Estimates for ideal, clean interfaces

crystal	method	remark	work of separation W_sep [J/m^2]
TaSb₂ (20-1) deposited on SrH₂ (100)	ML-r2SCAN+rVV10	this method failed a lab check: work of separation	1.33
PtSi (101) deposited on RbTmO₂ (0001)	ML-r2SCAN+rVV10	this method failed a lab check: work of separation	0.45
CoAl (100) deposited on ThRh₃ (100)	ML-r2SCAN+rVV10	-	6.49
NdPt₂ (111) deposited on rhombohedral Al₂O₃ (0001)	ML-r2SCAN+rVV10	this method failed a lab check: work of separation	2.4
P-6m2 NbN(10-10) on Pmn21 Te2SO7(010)	ML-r2SCAN+rVV10	this method failed a lab check: work of separation	0.48
TaO₂ (101) deposited on LaNi₂ (111)	ML-r2SCAN+rVV10	-	1.8
SrSn₂As₂ (0001) deposited on Ta (110)	ML-r2SCAN+rVV10	-	1.72
Al(111) on Sr2TiO4(001) (K2NiF4 structure)	ML-r2SCAN+rVV10	this method failed a lab check: a work of adhesion's change between two substrates	1.07
ThIr₅ (10-10) deposited on BP (100)	ML-r2SCAN+rVV10	this method failed a lab check: work of separation	4.45
ScNi₂ (111) deposited on Ba₅Nb₄O₁₅ (0001)	ML-r2SCAN+rVV10	this method failed a lab check: work of separation	2.45
ZnTe (100) deposited on KAuO₂ (010)	ML-r2SCAN+rVV10	-	0.56
Ti₃O (0001) deposited on Ba₃V₂O₈ (0001)	ML-r2SCAN+rVV10	this method failed a lab check: work of separation	0.51